Estimates from a network trained on simulations for possibly hypothetical materials

We ran ML-r²SCAN+rVV10 with HSE06 band edges on PdSb2(110)/Au2O3(110) (remark: this method failed a lab check) and found that its n-SBH is 1.18 eV.
When Pm-3m ZrRu(111) on R-3m Ba3Nb2O8(01-12) is calculated with ML-r²SCAN+rVV10 with HSE06 band edges (remark: this method failed a lab check), the n-SBH is 1.64 eV.
We ran ML-r²SCAN+rVV10 with HSE06 band edges on Os(10-10)/ScF3(100), coincidence cell 2 (remark: this method failed a lab check) and found that its n-SBH is 2.56 eV.
When hexagonal NbN(10-10)/Rb2MgS2(001) (I4/mmm) is calculated with ML-r²SCAN+rVV10 with HSE06 band edges (remark: this method failed a lab check), the n-SBH is 3.27 eV.
We ran ML-r²SCAN+rVV10 with HSE06 band edges on TaMoN(001)/tetragonal BaTiO3(100) (remark: this method failed a lab check) and found that its n-SBH is 0.06 eV.
We ran ML-r²SCAN+rVV10 with HSE06 band edges on Nb6C5(11-1)/SiGe(110) (remark: this method failed a lab check) and found that its n-SBH is 0.78 eV.
We ran ML-r²SCAN+rVV10 with HSE06 band edges on TiSb2(112)/BeSiN2(100), coincidence cell 3 (remark: this method failed a lab check) and found that its n-SBH is 3.44 eV.
When Hf(10-10)/SrF2(111) is calculated with ML-r²SCAN+rVV10 with HSE06 band edges (remark: this method failed a lab check), the n-SBH is 1.85 eV.
We ran ML-r²SCAN+rVV10 with HSE06 band edges on Cmcm NiB(110) on Pmn21 Cu2MgSiS4(110) (remark: this method failed a lab check) and found that its n-SBH is 1.97 eV.
When Pm-3m RuAl(110) on P21/c Ca3WO6(010) is calculated with ML-r²SCAN+rVV10 with HSE06 band edges (remark: this method failed a lab check), the n-SBH is 0.76 eV.
When Nb3Si2(110)/BaMg2As2(0001) is calculated with ML-r²SCAN+rVV10 with HSE06 band edges (remark: this method failed a lab check), the n-SBH is 0.29 eV.
When PrB6(111)/AgInTe2(110) is calculated with ML-r²SCAN+rVV10 with HSE06 band edges (remark: this method failed a lab check; 4f levels left out), the n-SBH is 0.10 eV.